Neither calculated nor measured, every value below is a machine-learned model's estimate of what the named method would find. Some random noise has been added.

As for cubic BN with As substituting for N sitting right next to an interstitial Cr atom, the binding energy (energy released when two neutral defects form a neutral pair) with ML-HSE06 comes out at about 0.8 eV.
The ML-HSE06 result for the pair stabilization energy (energy saved by combining two neutral defects into a neutral complex) of the nearest-neighbour configuration of substitutional Nb on the Zn site and one S atom in an interstitial position in ZnSe is 3.2 eV.
Applied to monolayer MoTe2 with a single Na adatom sitting right next to substitutional vanadium on the Te site, ML-HSE06 gives the binding energy (cost of moving the two defects far apart, all species neutral) as about 1.60 eV.
In ML-HSE06, the neutral-pair binding energy (positive when the pair is more stable than its separate neutral parts) associated with a complex of a single W interstitial and one Zn atom in place of a host Si atom at nearest-neighbour separation in ZrSiO4 (I41/amd) is 7.6 eV.
The pair dissociation energy (energy needed to split the neutral pair into isolated neutral defects) obtained with ML-HSE06 for the nearest-neighbour configuration of the Fe_Zn substitutional defect and the Na_Zn substitutional defect in ZnS is 3.6 eV.
The ML-HSE06 neutral binding energy (referenced to the two isolated neutral defects, positive if pairing is favoured) for the nearest-neighbour configuration of S occupying one O site and the Ru interstitial in polar orthorhombic HfO2 is about 1.1 eV.
The neutral-pair binding energy obtained with ML-HSE06 for substitutional Cd on the Si site directly beside the P-on-Si substitution in Si3N4 is about 5.3 eV.
The value we adopt for the ML-HSE06 pair stabilization energy (energy saved by combining two neutral defects into a neutral complex) of Mn at an interstitial site with an extra Cr atom between lattice sites as its nearest neighbour in HfO2 (Pca21) is 0.8 eV.
If you need the neutral-state binding energy for the Cu interstitial as a nearest neighbour of the Si-on-P substitution in zinc-blende InP, ML-HSE06 gives 1.3 eV.
In the ML-HSE06 description of zinc-blende ZnSe with S occupying one Se site sitting right next to one Zr atom in an interstitial position, the pair stabilization energy (energy saved by combining two neutral defects into a neutral complex) is about 0.7 eV.
Based on ML-HSE06, the pair stabilization energy (energy saved by combining two neutral defects into a neutral complex) for Si substituting for Sb with an extra Cl atom between lattice sites as its nearest neighbour in zinc-blende GaSb is estimated at 1.3 eV.
According to ML-HSE06, the defect-pair binding energy (all species neutral, positive for attraction) for substitutional As on the Ti site with Pt occupying one Ti site as its nearest neighbour in rutile TiO2 equals about 2.59 eV.
The association energy (energy released on pairing, with all species neutral) for the first-neighbour pair formed by Fe occupying one Ga site and Br at a site normally held by As in In0.5Ga0.5As, with In and Ga in alternate (001) planes (the real alloy is mostly random), according to ML-HSE06, is about 0.34 eV.
The table lists the ML-HSE06 defect-defect binding energy for the Al interstitial in the first coordination shell of a single Nb atom replacing La in La2O3 (remark: all defects neutral) as 0.8 eV.
The ML-HSE06 functional places the neutral complex binding energy for the O interstitial adjacent to vanadium on the Zn sublattice in ZnO (P63mc) at 3.9 eV.
The association energy (energy released on pairing, with all species neutral) that ML-HSE06 assigns to the F-on-S substitution and O at a site normally held by S on neighbouring sites in bulk 2H-MoS2 is about 0.11 eV.
Evaluating the association energy (energy released on pairing, with all species neutral) for a complex of a single Sb atom replacing O and an interstitial Sc atom at nearest-neighbour separation in BeO (P63mc) with ML-HSE06 gives 3.50 eV.
